Si<sub>0.65625</sub>Ge<sub>0.3125</sub>Sn<sub>0.03125</sub>/Si<sub>0.09375</sub>Ge<sub>0.90625</sub> heterojunction (substrate: Si<sub>0.5</sub>Ge<sub>0.5</sub>(001)); ML-HSE06 with spin–orbit coupling (remark: this method failed a lab check); electron barrier from Si<sub>0.65625</sub>Ge<sub>0.3125</sub>Sn<sub>0.03125</sub> into Si<sub>0.09375</sub>Ge<sub>0.90625</sub>: 0.3 eV